Approximate values from a learned model for known or invented materials (not simulated directly):

Nb₄MgC₂ (space group Cmcm), (130) facet by ML-r²SCAN -> surface energy σ 2.0 J m-2
RhZnGa (space group Pmmm), (102) facet by ML-RPBE -> ΔE_ads(CO) at the RPBE level -1.2 eV
a-Ge₄₃Se₁₅Si₂₃Te₁₉ by an ML model of a learned potential -> specific mass 4.5 g/cm^3
monolayer WSi2N4 on RuAl(110) by ML-r2SCAN+rVV10 -> work per unit area to rigidly separate the interface 0.4 J m-2
PbMg₈Si₇F₄₈ (space group R3̄) by ML-r²SCAN -> static dielectric constant ε0 4.7
a-Ge₁₉S₁₈Se₆₃ by ML-r2SCAN with HSE06's shift (remark: a learned potential made the glass; this method failed a lab check) -> predicted optical band gap Eg from the Tauc plot 1.8 eV
La₈GaGe₂ (space group Fmm2) by ML-r²SCAN -> predicted band gap 0.0 eV
film of P4/mbm RbAlF₄(001) on Pnma GeSe(001) by ML-r2SCAN+rVV10 with HSE06 band edges -> valence band offset of the film with respect to the substrate -2.9 eV
Ta₆AgSeS₄ (space group I4mm) by ML-GGA-PBEsol -> resistivity ρ at 300 K 54 uOhm cm
SrAl2C2 (space group P-3m1), (01-11) surface by ML-r2SCAN+rVV10 -> surface energy σ 1.1 J m-2
Immm LiC(101) with a Pm3̄m Ca₃PN(110) overlayer, lattice match 2 by ML-r2SCAN+rVV10 (remark: this method failed a lab check) -> W_sep 0.8 J m-2
Ba₃MgSb₂O (space group I4/mmm) by ML-r2SCAN+rVV10 -> bulk modulus K 41 GPa
P₂O₅ (space group P2₁2₁2₁), (102) facet by ML-r²SCAN -> surface energy σ 0.7 J m-2
monolayer MoTe₂/Ag(111) interface by ML-r2SCAN+rVV10 with HSE06 band edges (remark: this method failed a lab check) -> barrier height ΦBn 0.4 eV
Cs₂Mn₃S₄ (space group Fddd), at 300 K by ML-r²SCAN -> κL (isotopically pure) 1.6 W/(m·K)
Cu2ZnGeTeS3 (space group Cm), Er on Cu's site by an ML model of the study of a defect (r2SCAN, against HSE06's band edges) (remark: further charges may be stable) -> defect formation energy E_f (EF at midgap, most favorable chemical potentials) 2.9 eV